Please note that all values here are machine-learned estimates of the indicated method's results, not actual calculations or measurements. Some random noise has been added.

The ML-estimated HSE06 number for the defect-defect binding energy of the V_Si defect directly beside Ru at a site normally held by Si in SiGe (remark: all defects neutral) is 0.42 eV.
The predicted capture energy (drop in energy on adding one neutral interstitial to the neutral cluster) for a single Fe interstitial added to a single Sn4V defect in germanium, using ML-estimated HSE06, is 1.62 eV.
Entry for the O_i defect as a nearest neighbour of Cu occupying one Ge site in SiGe (remark: all defects neutral): ML-estimated HSE06 pairwise binding energy = 1.0 eV.
Turning to a defect pair in SiGe with the Au_Si substitutional defect next to an interstitial F atom, the ML-estimated HSE06 binding energy (cost of moving the two defects far apart, all species neutral) amounts to 0.7 eV.
For a system consisting of the dopant-decorated vacancy NAl2V in Si, the ML-estimated HSE06 total complex binding energy (summed formation energies of the neutral constituents minus that of the neutral cluster) is 4.53 eV.
